# Properties predicted by machine learning for real and hypothetical materials (not simulated directly)

Within ML-r2SCAN, glassy ScSiTaO<sub>x</sub>N<sub>y</sub> (Sc:Si:Ta = 40:31:29, O:N = 77:23) (remark: a learned potential made the glass) is found to have an energy of formation of -2.71 eV per atom.
Within ML-r2SCAN, glassy Y<sub>0.77</sub>Ta<sub>0.13</sub>Si<sub>0.1</sub>O<sub>1.68</sub> (remark: a learned potential made the glass) is found to have an energy of formation of -3.47 eV per atom.
Within ML-r2SCAN+D3, glassy Ge<sub>0.15</sub>Si<sub>0.17</sub>Sb<sub>0.1</sub>Se<sub>0.38</sub>S<sub>0.2</sub> (remark: a learned potential made the glass) is found to have an energy of formation of -0.32 eV per atom.
glassy Ge<sub>0.09</sub>Sb<sub>0.17</sub>Se<sub>0.74</sub> was studied in ML-r2SCAN+D3 (remark: a learned potential made the glass), where its energy of formation equals -0.09 eV per atom.